Estimates, from a fitted model

Columns: ML-estimated Poisson's ratio; ML-estimated energy of formation [eV per atom]
MgHf0.05Si0.95N2, 0.25 -1.4
Ni3Ge0.96Si0.04, 0.30 -0.30
CaTl2, 0.28 -0.36
Ce-Li-Bi compound Ce3Li4Bi4, 0.22 -0.9
Ti6CoSiC4, 0.21 -0.9
Nd2Li2Si5Cd2, 0.23 -0.46
Mn0.59Cu0.41Pt3, 0.33 -0.24
copper silicide (Cu3Si), 0.31 -0.09